Surrogate-model predictions

Formula & Space group & Case & Method & Result \\
\hline
diamond cubic Si & Fd-3m & Se on Si's site next to interstitial F & surrogate HSE & binding energy of the complex for (Se_Si–F_i)^× from Se_Si^• + F_i′ (isolated defects minus complex) 1.09 eV \\
wurtzite GaN & P63mc & interstitial Be next to interstitial O & surrogate HSE & binding energy of the complex for (Be_i–O_i)^•• from Be_i^•• + O_i^× (isolated defects minus complex) 0.81 eV \\
InGaZnO4 & #10 & pair made of an interstitial Co atom and an interstitial F atom, ordered mixed crystal & estimated HSE & binding energy of the complex for n-type limit, EF = Ec (isolated defects minus complex) 0.71 eV \\
3C-SiC & - & pair made of a C vacancy and an interstitial Cu atom & ML-estimated HSE & binding energy of the complex for (V_C–Cu_i)^• from V_C^× + Cu_i^• (isolated defects minus complex) 2.22 eV \\
cubic Y2O3 & #206 & pair made of a F-for-O substitution and a La-for-Y substitution & ML-estimated HSE & binding energy of the complex for neutral defects (isolated defects minus complex) 0.13 eV \\
alpha-quartz SiO2 & - & pair made of a Sc-for-Si substitution and an interstitial F atom & ML-predicted HSE & binding energy of the complex for (Sc_Si–F_i)^• from Sc_Si^× + F_i^• (isolated defects minus complex) 1.17 eV \\
ferroelectric orthorhombic HfO2 & - & pair made of a Sc-for-Hf substitution and a Ta-for-Hf substitution & estimated HSE & binding energy of the complex for (Sc_Hf–Ta_Hf)′′ from Sc_Hf′ + Ta_Hf′ (isolated defects minus complex) -0.11 eV \\
α-Al2O3 & - & pair made of a C-for-Al substitution and an interstitial Be atom & ML-HSE & binding energy of the complex for (C_Al–Be_i)^••• from C_Al^• + Be_i^•• (isolated defects minus complex) 0.74 eV \\
α-quartz GeO2 & - & pair made of a Ba-for-Ge substitution and an interstitial F atom & ML-predicted HSE & binding energy of the complex for neutral defects (isolated defects minus complex) 1.89 eV \\
alpha-SnO & P4/nmm & Fe on Sn's site next to interstitial F & ML-HSE & binding energy of the complex for (Fe_Sn–F_i)′ from Fe_Sn^× + F_i′ (isolated defects minus complex) 0.24 eV \\
zinc-blende GaAs & - & pair made of a Ta-for-Ga substitution and an interstitial O atom & surrogate HSE & binding energy of the complex for neutral defects (isolated defects minus complex) 0.35 eV \\
monoclinic ZrO2 & - & pair made of a C-for-O substitution and an interstitial Mn atom & surrogate HSE & binding energy of the complex for (C_O–Mn_i)^••••• from C_O^••• + Mn_i^•• (isolated defects minus complex) 0.14 eV \\
β-Ga2O3 & #12 & pair made of an Al-for-Ga substitution and a N-for-O substitution & ML-HSE & binding energy of the complex for (Al_Ga–N_O)^•••• from Al_Ga^× + N_O^•••• (isolated defects minus complex) -0.55 eV \\
HfZrO4 & #7 & pair made of a Sc-for-Hf substitution and a Hf vacancy, ordered mixed crystal & ML-predicted HSE & binding energy of the complex for (Sc_Hf–V_Hf)′′′ from Sc_Hf′ + V_Hf′′ (isolated defects minus complex) -0.01 eV \\
zincite (ZnO) & - & pair made of a C-for-Zn substitution and a F-for-O substitution & ML-HSE & binding energy of the complex for (C_Zn–F_O)^••• from C_Zn^•• + F_O^• (isolated defects minus complex) -0.21 eV \\
zircon-type HfSiO4 & - & pair made of a Sn-for-Si substitution and a Zn-for-Hf substitution & ML-HSE & binding energy of the complex for (Sn_Si–Zn_Hf)′ from Sn_Si^× + Zn_Hf′ (isolated defects minus complex) 0.51 eV \\
w-AlN & - & pair made of a Fe-for-Al substitution and a Mn-for-Al substitution & ML-HSE & binding energy of the complex for (Fe_Al–Mn_Al)^•• from Fe_Al^× + Mn_Al^•• (isolated defects minus complex) -0.01 eV \\
C & #227 & Ga–vacancy pair & surrogate HSE & binding energy of the complex for (Ga_C–V_C)^• from Ga_C^× + V_C^• (isolated defects minus complex) 7.43 eV \\
zinc-blende SiGe & - & pair made of a C-for-Si substitution and an interstitial Na atom, ordered mixed crystal & ML-predicted HSE & binding energy of the complex for n-type limit, EF = Ec (isolated defects minus complex) 0.03 eV \\
zinc-blende InP & #216 & pair made of a B-for-In substitution and an O-for-P substitution & estimated HSE & binding energy of the complex for (B_In–O_P)′ from B_In^× + O_P^× + e⁻ (isolated defects minus complex) 0.42 eV \\
zinc-blende ZnSe & F-43m & Be on Zn's site next to interstitial N & ML-estimated HSE & binding energy of the complex for neutral defects (isolated defects minus complex) 0.5 eV \\
anatase TiO2 & - & pair made of an As-for-O substitution and an interstitial Co atom & ML-predicted HSE & binding energy of the complex for (As_O–Co_i)^•••• from As_O^•• + Co_i^•• (isolated defects minus complex) -0.04 eV \\
2H-WSe2 & - & pair made of a Ga-for-Se substitution and an O-for-Se substitution & ML-predicted HSE & binding energy of the complex for neutral defects (isolated defects minus complex) 0.29 eV \\
2H-WS2 & P63/mmc & vacancy of W next to interstitial vanadium (V, which isn't a vacancy) & ML-estimated HSE & binding energy of the complex for (V_W–vanadium_i)^× from V_W′ + vanadium_i^• (isolated defects minus complex) 2.98 eV \\